{"compound": "monoclinic TiSnWO₇", "space_group": "#4", "system": "substitutional Ge impurity at the Ti site", "method": "ML-hybrid DFT (HSE06)", "remark": "further charges may be stable", "acceptor ionization energy (0/-1) [eV]": 3.62}